Machine-learning estimates, not calculations

1. InGaZnO4 (space group P2/m), P_O-V_Zn pair, an ordered alloy: estimated HSE06 binding energy (attraction positive) for P_O(+1) + v_Zn(-2) → P_O–v_Zn(-1) 1.99 eV
2. zircon-type ZrSiO4, one B atom in place of a host Zr atom in the first coordination shell of the Sn-on-Si substitution: ML-HSE06 energy lowering upon pairing, B_Zr(+1) + Sn_Si(0) → B_Zr–Sn_Si(+1) 1.06 eV